## TaCu₃Te₄ (No. 215), Hᵢ center
ML-r2SCAN+rVV10 with HSE06 band edges results
remark: further charges may be stable
(+/0) charge transition level above the VBM: 0.53 eV

## ThSr₃F₁₀ (No. 63)
ML-DFT (r2SCAN) results
m_h: 8.1 mₑ

## Na₂CdSbS₄H (No. 2), (010) face, from the bulk band edges
ML-hybrid DFT (HSE06) results
E_vac − E_VBM: 5.70 eV

## Bi₃PdEr₃ (No. 12), (113) face
ML-DFT (r2SCAN) results
work function Φ: 3.93 eV